Values estimated by a neural network for real and hypothetical materials (not simulated directly)

When the YRh2(111) [Fd-3m]/MgF2(100) [P42/mnm] interface is calculated with ML-r2SCAN+rVV10 with HSE06 band edges (remark: this method failed a lab check), the Φ_Bn is 2.08 eV.
We ran ML-r2SCAN+rVV10 with HSE06 band edges on Pnma Cr3C2(101) on Fd-3m C(100) (remark: this method failed a lab check) and found that its Φ_Bn is 4.24 eV.